Machine-learning estimates, not calculations

When I4/mcm Zr2Si(001) on C2/m TiO(20-1) is calculated with estimated r²SCAN+rVV10, the interfacial work of separation is 3.17 J/m^2.
When I4/mmm TiH2(112) on R-3m Bi2Te3(0001) is calculated with estimated r²SCAN+rVV10 (remark: this method failed a lab check: work of separation), the interfacial work of separation is 0.86 J/m^2.